crystal  space group  functional  elastic constant (C13) [GPa]
B8H5LiO4  P21/c  ML-r²SCAN+rVV10  14
Nb4GaC3  P63/mmc  ML-DFT-r2SCAN  149
Ru2Mn3Rh  P63/mmc  ML-DFT-r2SCAN  109
Rb2SmP2S7  P1  ML-r²SCAN+rVV10  13
BaLi4Ca3P2C4  P4/mmm  ML-DFT-r2SCAN  21
CsVP2S7  C2  ML-DFT-r2SCAN  8
Ca2AlGeAs  P21/m  ML-r²SCAN+rVV10  27
Sc2NiRuMg4  Amm2  ML-DFT-r2SCAN  51
Zr6RhSe2  P-62m  ML-DFT-r2SCAN  88
Ca4In4Bi3Pt3  C2/m  ML-DFT-r2SCAN  35
Ce4MgTi2  R-3m  ML-DFT-r2SCAN  18
Sr4PtAu3  Pmm2  ML-DFT-r2SCAN  31
HgAg2MgF6  P21/c  ML-DFT-r2SCAN  66
Sc6AgPt  Pccm  ML-DFT-r2SCAN  57
Y21Al14Zn28Rh  C2/m  ML-DFT-r2SCAN  44
Sr4In3Si2Ni2Pt3  P4/nmm  ML-DFT-r2SCAN  42